Machine-learning estimates, not calculations

MgAg (100) [Pm3̄m]/Au (100) [Fm3̄m] interface by surrogate r²SCAN+rVV10 -> separation work 2.81 J/m²
NiAs (101̄1) [P6₃/mmc]/Nb₄N₅ (100) [I4/m] interface by surrogate r²SCAN+rVV10 -> separation work 2.12 J/m²
ZrNi₃ (0001) [P6₃/mmc]/PrHg (111) [Pm3̄m] interface by surrogate r²SCAN+rVV10 -> separation work 2.84 J/m²
Ia-3 Mg3P2(110) on I-42d AgGaS2(101) by surrogate r²SCAN+rVV10 -> separation work 1.22 J/m²
NbB (010) [Cmcm]/InTaO₄ (110) [P2/c] interface by surrogate r²SCAN+rVV10 (remark: this method failed a lab check: work of separation) -> separation work 2.71 J/m²
SrPd₅ (0001) [P6/mmm]/PrBr₃ (112̄0) [P6₃/m] interface by surrogate r²SCAN+rVV10 (remark: this method failed a lab check: work of separation) -> separation work 0.67 J/m²
Co (0001) on β-NaFeO2-type LiGaO₂ (100) by surrogate r²SCAN+rVV10 (remark: this method failed a lab check: a work of adhesion's change between two substrates) -> ideal work of separation (W_sep) 1.81 J/m²
Sr₂Ta₂O₇ (010) [Cmcm]/CaF₂ (110) [Fm3̄m] interface by surrogate r²SCAN+rVV10 -> separation work 1.55 J/m²